# Properties predicted by machine learning for real and hypothetical materials (not first-principles results)

ML-r²SCAN run on RhPd3Ba2Sb4 [P-4m2] finished: percentage of solar radiation absorbed by an opaque slab = 44 %
ML-r²SCAN run on Bi2SnPt3 [Cmcm] finished: percentage of solar radiation absorbed by an opaque slab = 30 %
ML-r²SCAN run on Sc2YLaAs4 [Cmcm] finished: percentage of solar radiation absorbed by an opaque slab = 60 %
ML-r²SCAN run on GaRuMg [Pnma] finished: percentage of solar radiation absorbed by an opaque slab = 44 %
ML-r²SCAN run on TaRuRhZn [F-43m] finished: percentage of solar radiation absorbed by an opaque slab = 46 %
ML-r²SCAN run on Ba3SrMg2In4SiPd [I4/mmm] finished: percentage of solar radiation absorbed by an opaque slab = 44 %
ML-r²SCAN run on ZnRhYSr [Amm2] finished: percentage of solar radiation absorbed by an opaque slab = 41 %
ML-r²SCAN run on GaVZn4 [F-43m] finished: percentage of solar radiation absorbed by an opaque slab = 43 %